Estimated by a model fitted to DFT

With ML-r²SCAN+rVV10, we obtain for Pt (001) bonded to Si-terminated W5Si3-structured W5Si3 (110) (remark: this method has passed no lab check, and failed one on pairs that react) a work of separation of 4.4 J/m².
Calculations on Pd4S (100) with a Ru5Si3 (100) overlayer with ML-r²SCAN+rVV10 yield a work of separation of 3.9 J/m².
With ML-r²SCAN+rVV10, we obtain for Ca(111) on K-ended KMgF3(001) (cubic perovskite structure) (remark: this method failed a lab check: a work of adhesion's change between two substrates) a work of separation of 0.2 J/m².
With ML-r²SCAN+rVV10, we obtain for LaMg (111) with a WB2 (0001) overlayer a work of separation of 3 J/m².
With ML-r²SCAN+rVV10, we obtain for TbMg (110) with a Cr3C2 (001) overlayer a work of separation of 3.2 J/m².
Calculations on AlSb (110) with an AgAlTe2 (110) overlayer with ML-r²SCAN+rVV10 yield a work of separation of 1.1 J/m².
Calculations on P-3m1 Co2AlSi2(11-20) on Fm-3m Al(111) with ML-r²SCAN+rVV10 yield a work of separation of 2.6 J/m².
With ML-r²SCAN+rVV10, we obtain for NiSi3P4 (100) with a GeAsSe (001) overlayer a work of separation of 0.2 J/m².
Calculations on NdPO4 (010) with a WSi2 (001) overlayer with ML-r²SCAN+rVV10 (remark: this method failed a lab check: work of separation) yield a work of separation of 0.9 J/m².
Calculations on Pnma Sb2Se3(100) on Pnma GdScO3(001) with ML-r²SCAN+rVV10 yield a work of separation of 0.6 J/m².
Calculations on tetragonal MoO2 (101) with a Pd3S (001) overlayer with ML-r²SCAN+rVV10 yield a work of separation of 1.7 J/m².
With ML-r²SCAN+rVV10, we obtain for CuPd (110) bonded to O-terminated delafossite-structured PdCoO2 (0001) (remark: this method has passed no lab check, and failed one on pairs that react) a work of separation of 2.9 J/m².
With ML-r²SCAN+rVV10, we obtain for Ba3P4 (110) with an AlB2 (10-12) overlayer (remark: this method failed a lab check: work of separation) a work of separation of 1.3 J/m².
Calculations on Pmmn Ag3Sn(100) on Fm-3m Ca(110) with ML-r²SCAN+rVV10 yield a work of separation of 1.8 J/m².
With ML-r²SCAN+rVV10, we obtain for Be (0001) bonded to Sr-terminated cubic perovskite-structured SrMoO3 (001) (remark: this method has passed no lab check, and failed one on pairs that react) a work of separation of 1.3 J/m².
Calculations on cubic C (100) with a RbF (100) overlayer with ML-r²SCAN+rVV10 yield a work of separation of 0.4 J/m².
With ML-r²SCAN+rVV10, we obtain for InSb (110) with a NaI (110) overlayer a work of separation of 0.5 J/m².
Calculations on InSb (110) with an YH2 (110) overlayer with ML-r²SCAN+rVV10 (remark: this method failed a lab check: work of separation) yield a work of separation of 1.2 J/m².
With ML-r²SCAN+rVV10, we obtain for KCl (100) with a KErTe2 (10-11) overlayer a work of separation of 0.2 J/m².
Calculations on P4132 Ta3Al2C(100) on Pm-3m TbZn(100) with ML-r²SCAN+rVV10 yield a work of separation of 3.6 J/m².
With ML-r²SCAN+rVV10, we obtain for PbTe (100) with a Ti3SiC2 (0001) overlayer (remark: this method failed a lab check: work of separation) a work of separation of 2.6 J/m².
With ML-r²SCAN+rVV10, we obtain for TcP3 (100) with a TiSi (210) overlayer (remark: this method failed a lab check: work of separation) a work of separation of 2.6 J/m².
Calculations on Ir (100) with a MnIr (112) overlayer with ML-r²SCAN+rVV10 yield a work of separation of 5.1 J/m².
Calculations on YNbO4 (010) with a FePd (101) overlayer with ML-r²SCAN+rVV10 (remark: this method failed a lab check: work of separation) yield a work of separation of 0.8 J/m².